Within ML-DFT-r2SCAN, PtRh2Ir [I4/mmm] is found to have a −ε1/ε2 at 633 nm of 1.10.